compound & method & remark & Young's modulus of elasticity [GPa] \\
\hline
amorphous Nb62Ge23Ti15 oxide & ML-r²SCAN+rVV10 & a learned potential made the glass & 68 \\
Sn0.44Al0.3Ga0.26Ox glass & ML-r²SCAN+rVV10 & a learned potential made the glass & 140 \\
Ta-Mg-Nb-Si-O-N glass (cation ratio Ta:Mg:Nb:Si = 54:22:15:9, N/(N+O) = 0.15) & ML-r²SCAN+rVV10 & a learned potential made the glass & 108 \\
germanium-silicon-tellurium glass (10 at.% Ge, 30 at.% Si and 60 at.% Te) & ML-r²SCAN+rVV10 & a learned potential made the glass & 19.7 \\
Ge–Te–Se glass (19 at.% Ge, 33 at.% Te and 48 at.% Se) & ML-r²SCAN+rVV10 & a learned potential made the glass & 15.8 \\
Sc0.49Al0.34Zr0.17Ox glass & ML-r²SCAN+rVV10 & a learned potential made the glass & 141 \\
La-Hf-Si-O-N glass (cation ratio La:Hf:Si = 56:38:6, N/(N+O) = 0.47) & ML-r²SCAN+rVV10 & a learned potential made the glass & 95 \\
amorphous Sb77Si23 oxide & ML-r²SCAN+rVV10 & a learned potential made the glass & 65 \\
amorphous B54H17C21Pd8 at 1.770 g/cm³ & ML-r²SCAN+rVV10 & a learned potential made the glass & 135 \\
amorphous Hf43Zr27Nb16Y14 oxide & ML-r²SCAN+rVV10 & a learned potential made the glass & 131 \\
non-crystalline Fe–Si–B (74 at.% Fe, 14 at.% Si and 12 at.% B) & ML-r2SCAN & a learned potential made the glass; the modulus is about 15% above a fully relaxed glass's & 166 \\
Te0.75Ba0.2Ti0.05Ox glass & ML-r²SCAN+rVV10 & a learned potential made the glass & 38.1 \\
La-Si-O-N glass (cation ratio La:Si = 69:31, N/(N+O) = 0.49) & ML-r²SCAN+rVV10 & a learned potential made the glass & 86 \\
Ge–Si–Te–Se glass (13 at.% Ge, 13 at.% Si, 14 at.% Te and 60 at.% Se) & ML-r²SCAN+rVV10 & a learned potential made the glass & 13.6 \\
amorphous Si42Pb33Ti25 oxide & ML-r²SCAN+rVV10 & a learned potential made the glass & 52.2 \\
a-Si₀.₁₂₂C₀.₈₇₈:H (51 at.% H, mass density 1.831 g cm⁻³) & ML-r²SCAN+rVV10 & a learned potential made the glass & 89 \\